Surrogate-model predictions

estimated HSE06 predicts that an extra Mn atom between lattice sites as a nearest neighbour of Hf on the Zr sublattice in monoclinic ZrO2 (remark: shallow levels aren't counted) has a location of ε(+1/0) above the valence band edge of 3.47 eV.
ML-predicted r2SCAN gives Zr(i) with charge +2 in TiO2 (P42/mnm) (rutile) a kinetic barrier to long-range diffusion of 1.71 eV.
estimated HSE06 gives N on Si's site next to interstitial Na in diamond cubic Si a binding energy (positive if they attract) (N_Si(0) + Na_i(+1) → N_Si–Na_i(+1)) of 0.31 eV.
surrogate HSE06 predicts that one Sr atom in place of a host Zn atom as a nearest neighbour of a vacancy left by a missing Zn atom in wurtzite ZnO has an energy gain upon Sr_Zn(0) + v_Zn(-2) → Sr_Zn–v_Zn(-2) of 0.5 eV.
ML-estimated HSE06 predicts that one As atom in place of a host N atom directly beside B substituting for Si in beta-Si3N4 (remark: shallow levels aren't counted) has a 0/-1 thermodynamic level (from VBM) of 2.28 eV.
ML-predicted HSE06 gives the nearest-neighbour configuration of H at an interstitial site and the Y_W substitutional defect in bulk 2H-WS2 a complex binding energy for total charge -1 of 1.57 eV.
surrogate HSE06 predicts that the 1NN complex of the O_i defect with a single Si atom replacing P in zinc-blende GaP has a reaction energy gain for Si_P(-1) + O_i(0) → Si_P–O_i(-1) of 0.24 eV.
estimated HSE06 gives Ga substituting for Si paired with one Co atom in place of a host C atom at nearest-neighbour distance in 4H-SiC (P63mc) a fixed-charge binding energy (q = +1) of 1.67 eV.